{"compound": "Ca1 O3 Sb1", "space_group": "C2/m", "method": "ML-DFT-r2SCAN", "electron band mass [mₑ]": 0.55}
{"compound": "ZnScGaO4", "space_group": "Imma", "method": "ML-r2SCAN+U", "electron band mass [mₑ]": 0.34}
{"compound": "NaScF4 (sodium scandium tetrafluoride)", "space_group": "Cmcm", "method": "ML-DFT-r2SCAN", "electron band mass [mₑ]": 3.3}
{"compound": "Ge2 O7 Sn1 Sr2", "space_group": "P-421m", "method": "ML-DFT-r2SCAN", "electron band mass [mₑ]": 0.90}
{"compound": "Bi2 La4 Se9", "space_group": "Pnma", "method": "ML-r2SCAN+rVV10", "electron band mass [mₑ]": 0.63}
{"compound": "Al1 K4 Li1 O4", "space_group": "I-43m", "method": "ML-DFT-r2SCAN", "electron band mass [mₑ]": 0.49}
{"compound": "HgGa2S4", "space_group": "Fd-3m", "method": "ML-DFT-r2SCAN", "electron band mass [mₑ]": 0.138}
{"compound": "C8H6Nb2O5W", "space_group": "P-1", "method": "ML-r2SCAN+rVV10", "electron band mass [mₑ]": 6.1}
{"compound": "Cr1 F6 K1 Ni1", "space_group": "P312", "method": "ML-r2SCAN+U", "electron band mass [mₑ]": 20.0}
{"compound": "CH6F6N3As", "space_group": "R-3m", "method": "ML-r2SCAN+rVV10", "electron band mass [mₑ]": 0.99}
{"compound": "Ag5 Np2 O8 Sb1 Te1", "space_group": "C2/m", "method": "ML-DFT-r2SCAN", "electron band mass [mₑ]": 2.36}
{"compound": "KLa4AuO8", "space_group": "Cmmm", "method": "ML-DFT-r2SCAN", "electron band mass [mₑ]": 1.48}
{"compound": "LiPaBr6", "space_group": "C2/m", "method": "ML-r2SCAN+rVV10", "electron band mass [mₑ]": 21.9}
{"compound": "Ca1 Li2 O7 Os2", "space_group": "I4/mmm", "method": "ML-DFT-r2SCAN", "electron band mass [mₑ]": 0.84}
{"compound": "Ba2 Bi1 Ir1 O6", "space_group": "C2/m", "method": "ML-DFT-r2SCAN", "electron band mass [mₑ]": 3.6}
{"compound": "K7 S14 Sc9 Se2 Te1", "space_group": "P1", "method": "ML-DFT-r2SCAN", "electron band mass [mₑ]": 0.94}
{"compound": "F5 Mn1", "space_group": "P21", "method": "ML-r2SCAN+U", "electron band mass [mₑ]": 7.9}
{"compound": "Cr3 Cu2 Li4 Nb1 S12 Ti2", "space_group": "Cc", "method": "ML-r2SCAN+U", "electron band mass [mₑ]": 2.60}
{"compound": "C24H48Y2O2", "space_group": "P-1", "method": "ML-r2SCAN+rVV10", "electron band mass [mₑ]": 6.7}
{"compound": "Co3 Cu2 O5", "space_group": "P3m1", "method": "ML-r2SCAN+U", "electron band mass [mₑ]": 1.48}
{"compound": "Ca1 F2 Mn1 O2", "space_group": "P2/c", "method": "ML-r2SCAN+U", "electron band mass [mₑ]": 2.9}
{"compound": "MgCN2", "space_group": "Pnma", "method": "ML-DFT-r2SCAN", "electron band mass [mₑ]": 0.96}
{"compound": "ordered AlTa0.25Nb0.75O4", "space_group": "P2", "method": "ML-DFT-r2SCAN", "electron band mass [mₑ]": 2.39}
{"compound": "Ra2PdO3", "space_group": "Immm", "method": "ML-DFT-r2SCAN", "electron band mass [mₑ]": 0.47}